Rough figures, taken from calculations and perturbed at random

| Compound | Space group | System | Method | Remark | Result |
|---|---|---|---|---|---|
| diamond (C) | - | N on C's site next to Si on C's site | approximate HSE06 | - | association energy for N_C(+1) + Si_C(0) → N_C–Si_C(+1) 1.23 eV |
| β-Ga2O3 | - | 1NN complex of H at an interstitial site with Ti substituting for Ga | approximate HSE06 | - | binding energy for all-neutral constituents -0.08 eV |
| wurtzite GaN | P63mc | single F atom replacing N with Ca substituting for Ga as its nearest neighbour | approximate HSE06 | - | binding energy (positive if they attract) (Ca_Ga(-1) + F_N(+2) → Ca_Ga–F_N(+1)) 1.98 eV |
| zinc-blende AlAs | - | C on As's site next to a vacancy of Al | approximate HSE06 | C_As–v_Al(0) can rearrange into a lower defect; C_As–v_Al can rearrange into a lower defect; v_Al can rearrange into a lower defect | neutral-state association energy 0.51 eV |